Estimates for ideal, clean interfaces

tetragonal TiAl(110)/orthorhombic V2B3(010) stack by surrogate r2SCAN+rVV10 -> work of separation per unit area 4.43 J/m²
cubic CoSi2(110)/tetragonal Nb5Ge3(101) stack by surrogate r2SCAN+rVV10 -> work of separation per unit area 3.84 J/m²
TiAl-terminated antiperovskite-structured Ti3AlN(001) covered by Re(0001) by surrogate r2SCAN+rVV10 (remark: this method has passed no lab check, and failed one on pairs that react) -> interface separation energy 4.23 J/m²
P4/mmm MnPd(110) on Pnma SnS(100) by surrogate r2SCAN+rVV10 (remark: this method failed a lab check: work of separation) -> work of separation per unit area 1.29 J/m²
hexagonal YCu5(10-10)/hexagonal La(0001) stack by surrogate r2SCAN+rVV10 -> work of separation per unit area 2.44 J/m²
trigonal Ti2O(10-10)/chalcopyrite AgGaTe2(110) stack by surrogate r2SCAN+rVV10 (remark: this method failed a lab check: work of separation) -> work of separation per unit area 2.59 J/m²
Fm-3m Au(110) on Pm-3m LaPb3(110) by surrogate r2SCAN+rVV10 -> work of separation per unit area 2.18 J/m²
half-Heusler YNiSb(110)/tetragonal HgCdTe2(100) [zincblende (110)] stack by surrogate r2SCAN+rVV10 -> work of separation per unit area 1.71 J/m²